1L-GaS contacted by Mo(110) / ML-r²SCAN+rVV10 / work of adhesion W_adh for rigid separation 1.4 J/m²
tetragonal ordered Hf₀.₅Zr₂Ti₀.₅Si₂ (121) surface (space group No. 83) / ML-r²SCAN / surface formation energy 2.1 J/m²
monoclinic ordered Na₂Hf₀.₅Ti₀.₅O₃ (space group No. 5) / ML-r²SCAN / electron effective mass 6 m₀
Si₁₇B₇.₉Zr₆.₉Sr₄.₃O₆₃.₉ glass / ML-r²SCAN+rVV10 (remark: a learned potential made the glass) / material density 3.1 g/cm3
monoclinic Ca₆Mg₂Mn₂Rh (space group No. 8) / ML-r²SCAN / estimated band gap Eg 0.0 eV
tetragonal Be₂GeC₂ (102) surface (space group No. 137) / ML-r²SCAN / ionization potential (IP) 4.2 eV
monoclinic PtSb₄ (space group No. 14) / ML-HSE06 / estimated band gap Eg 0.0 eV
monoclinic HfGeO₄ (100) surface (space group No. 13) / ML-r²SCAN / surface formation energy 1.3 J/m²
Hg0.375Zn0.625S0.625Se0.375/In0.3125Al0.375Ga0.3125As on In0.375Al0.625As(001) / ML-HSE06+SOC (remark: this method failed a lab check) / band offset CBM(In₀.₃₁₂₅Al₀.₃₇₅Ga₀.₃₁₂₅As) − CBM(Hg₀.₃₇₅Zn₀.₆₂₅S₀.₆₂₅Se₀.₃₇₅) 0.5 eV
tetragonal MgPd₇Pt₄ (space group No. 123) / ML-r²SCAN / formation energy -0.2 eV per atom
KGaGeSe2S2 (space group P-1) / ML-r²SCAN / high-frequency dielectric constant ε∞ (r2SCAN) 4.6
monoclinic Ta₂TiVGe₄ (space group No. 12) / ML-r²SCAN / K0 158 GPa